Machine-learning estimates, not calculations

Calculations on a Pb(001) coating on HfC(110) with ML-estimated r2SCAN+rVV10 (remark: this method has passed no lab check, and failed one on pairs that react) yield a W_sep of 2.16 J/m2.

Calculations on Fm-3m TaN(100) on Fddd TiGe2(111) with ML-estimated r2SCAN+rVV10 yield a W_sep of 2.1 J/m2.

Calculations on a film of rhombohedral PtTe(0001) on cubic PtP2(100) with ML-estimated r2SCAN+rVV10 (remark: this method failed a lab check: work of separation) yield a W_sep of 0.83 J/m2.

With ML-estimated r2SCAN+rVV10, we obtain for Cmcm NiB(010) on I-42d CdSnP2(100) (remark: this method failed a lab check: work of separation) a W_sep of 1.55 J/m2.

With ML-estimated r2SCAN+rVV10, we obtain for a film of cubic Al(100) on monoclinic TaSb2(10-1) a W_sep of 1.14 J/m2.

Calculations on P63mc MoN(10-11) on I4/m Zr5Te4(100) with ML-estimated r2SCAN+rVV10 yield a W_sep of 1.35 J/m2.

Calculations on Fm-3m Al(100) on P-4m2 InGaAs2(100) [zincblende (110)] with ML-estimated r2SCAN+rVV10 (remark: this method failed a lab check: work of separation) yield a W_sep of 1.11 J/m2.

Calculations on a Mo(110) coating on GaN(10−10) with ML-estimated r2SCAN+rVV10 (remark: this method failed its lab check) yield a W_sep of 3.06 J/m2.

With ML-estimated r2SCAN+rVV10, we obtain for Fd-3m LaRu2(111) on P42/mnm TiO2(101) (remark: this method failed a lab check: work of separation) a W_sep of 2.09 J/m2.

Calculations on a film of tetragonal TiAl3(001) on monoclinic TiO(20-1) with ML-estimated r2SCAN+rVV10 yield a W_sep of 2.55 J/m2.

Calculations on a film of trigonal NiTe2(0001) on monoclinic NbAs2(001) with ML-estimated r2SCAN+rVV10 yield a W_sep of 1.59 J/m2.

With ML-estimated r2SCAN+rVV10, we obtain for P6/mmm TiB2(10-12) on I4/mmm Ba2ZnN2(101) (remark: this method failed a lab check: work of separation) a W_sep of 2.41 J/m2.

With ML-estimated r2SCAN+rVV10, we obtain for C2/c Cu6Sn5(001) on P63/mmc NiSb(10-10) a W_sep of 1.5 J/m2.

With ML-estimated r2SCAN+rVV10, we obtain for a film of tetragonal ZrH2(101) on cubic Ti3AlC(111) a W_sep of 3.33 J/m2.

With ML-estimated r2SCAN+rVV10, we obtain for a film of TaN(11-20) [P-6m2] on tetragonal Pd4Se(100) a W_sep of 4.05 J/m2.

Calculations on a Cu(111) coating on NiSi(111) with ML-estimated r2SCAN+rVV10 (remark: this method has passed no lab check, and failed one on pairs that react) yield a W_sep of 2.99 J/m2.